Machine-learning estimates for known or invented materials.

Calculations on NaBaMgGeN3 [C2/m] with ML-HSE yield a high-frequency dielectric constant of 4.84.

With ML-r²SCAN+U and HSE06, we obtain for Ca2InNbO6 [P-6] a high-frequency dielectric constant of 4.04.

With ML-HSE, we obtain for Sc4Al2WN8 [P-4] a high-frequency dielectric constant of 5.95.

With ML-HSE, we obtain for FrSrAlF6 [P-31c] a high-frequency dielectric constant of 1.96.

Calculations on Mg2Al2O5 [R3m] with ML-HSE yield a high-frequency dielectric constant of 2.84.

Calculations on AlMg2O4 [Pmna] with ML-r²SCAN yield an electronic part of the relative permittivity at the r²SCAN level of 3.15.

Calculations on MgH3PbI [P-1] with ML-HSE yield a high-frequency dielectric constant of 4.86.

Calculations on TlV5S10 [Cm] with ML-r²SCAN yield an electronic part of the relative permittivity at the r²SCAN level of 12.9.